Estimates, from a fitted model

# ML-estimated Debye temperature θ_D [K]; ML-estimated formation enthalpy [eV per atom]; ML-estimated mean atomic volume [Å³ per atom]
BFe₃Ir, 390, -0.21, 10.95
iridium platinum arsenide IrPt₄As₂ (No. 136), 210, -0.26, 15.53
Ba0.0784Ca0.9016Cd4Sb12.08, 180, -0.15, 29.4
Na₂Se₄SiZn, 220, -0.98, 23.8
Lu₃Co intermetallic, 180, -0.22, 23.8
potassium calcium tin oxide K₂CaSnO₄ (No. 23), 420, -2.26, 15.26
gallium osmium telluride Ga₅OsTe, 260, -0.29, 19.93
Rh₃Si₁₄, 520, -0.27, 15.42
rubidium potassium ytterbium sulfide Rb₀.₉K₀.₁YbS₂, 240, -1.99, 26.1
Rh₂Ga₅ intermetallic (No. 194), 350, -0.51, 15.69
LaMg₁₂Fe₄ intermetallic (No. 204), 360, 0.01, 20.1
LiSm₂ intermetallic, 170, -0.02, 30.8
Pt8Pd, 240, 0.01, 14.98
CeY₇Pt₂ intermetallic, 190, -0.61, 28.7
As₂Se₅, 160, -0.08, 27.0
GaRbSe2 (Pna21), 180, -1.12, 30.2